Estimates, from a fitted model

ML-estimated average atomic volume [Å^3]:
K<sub>2</sub>Hg<sub>2</sub>H<sub>2</sub>Br<sub>4</sub>Cl<sub>2</sub>O, 25.5
GeO, 15.04
MgPLi<sub>15</sub>O<sub>11</sub>, 9.15
CuLiPO<sub>4</sub>, 10.32
Cd0.51Hg0.49S, 25.0
K<sub>2</sub>CuCl<sub>6</sub>, 25.6
Ba<sub>2.91</sub>Pb<sub>0.09</sub>NaIrO<sub>6</sub>, 16.02
LiFeAgAsO<sub>4</sub>F, 12.24
Rb<sub>2</sub>MoAs<sub>2</sub>O<sub>9</sub>, 16.63
SmTiSi, 21.1
Cs<sub>2</sub>AgAu<sub>3</sub>I<sub>8</sub>, 39.5
Hf0.98Rb0.02Fe2Se3 (Pnma), 19.85
BaNa2V2MnO8, 13.59
C5H8AuI2N2, 14.05
LaPr<sub>2</sub>SbN<sub>2</sub>O<sub>4</sub>, 15.59
AgGa3O4N, 12.58
monoclinic Rb<sub>2</sub>P<sub>3</sub>S<sub>6</sub> (P2<sub>1</sub>/c), 27.2
Ca3PbS, 28.3
RbYb<sub>3</sub>ClF<sub>13</sub>, 14.80
RbNi<sub>2</sub>Ti<sub>2</sub>F<sub>7</sub>O<sub>3</sub>, 13.19
SrMo3As2O14 (P21/m), 14.24
monoclinic LaNdBr<sub>4</sub> (C2/c), 32.7
La<sub>2</sub>MgZrO<sub>6</sub>, 13.12
O<sub>7</sub>N<sub>2</sub>Cl<sub>2</sub>F<sub>3</sub>, 14.70
K<sub>2</sub>Cr<sub>4</sub>CuH<sub>4</sub>O<sub>16</sub>, 13.39
Ba2 Cu3 O6 Pr1, 15.00
orthorhombic LiTa<sub>3</sub>N<sub>5</sub> (Cmcm), 10.91
LaTl4I3O11, 18.71
Mg<sub>2.7</sub>Cd<sub>0.3</sub>Rh<sub>2</sub>, 16.51
Sb4I2O5, 22.1
tetragonal Eu<sub>2</sub>Cu<sub>4</sub>Sn<sub>5</sub> (I4mm), 22.1
La<sub>3</sub>Mn<sub>3</sub>Ga<sub>2</sub>Si, 22.5